Task: estimate the ML-r²SCAN result for Ga₄P₁₂As₂₁ (space group #189).
Answer: shear modulus G 18.4 GPa

Task: estimate the ML-r²SCAN result for NbVS4N6 (space group Imm2).
Answer: shear modulus G 23.3 GPa

Q: What does ML-r²SCAN give for AgSi₂Te₃ (space group #61)?
A: The shear modulus G is 11.3 GPa.

Q: What does ML-r2SCAN+rVV10 give for InTeSe (space group P21/m)?
A: The shear modulus G is 13.3 GPa.

Q: What does ML-r²SCAN give for Li₆Pd₈Mg₂NF₂₃ (space group #44)?
A: The shear modulus G is 22.4 GPa.

Q: What does ML-r²SCAN give for Sc₃Te₅ (space group #166)?
A: The shear modulus G is 11.7 GPa.

Q: What does ML-r²SCAN give for Hf₂Zr₄Ta₂N₉ (space group #162)?
A: The shear modulus G is 158 GPa.

Q: What does ML-r²SCAN give for ScCo₂Si₂ (space group #139)?
A: The shear modulus G is 107 GPa.